Rough figures, taken from calculations and perturbed at random

Q: What does approximate DFT-HSE06 give for a Zn substitutional next to a Zn substitutional (ZnSi–ZnSi) in Si?
A: The binding energy (positive if they attract) (Fermi level at the valence band's top) is 1.54 eV.

Task: estimate the approximate DFT-HSE06 result for an In substitutional on Hf next to an interstitial Li atom (In_Hf–Li_i) in monoclinic HfO2 (P21/c) (remark: some electrons of In_Hf–Li_i(-2) may be the host's own).
Answer: transition level above valence band (0/-2) 5.8 eV